Surrogate-model predictions for materials that may not exist:

[ML-r2SCAN+rVV10] Na2Y2ZrSe6 (No. 12): ΔEf = -1.86 eV/atom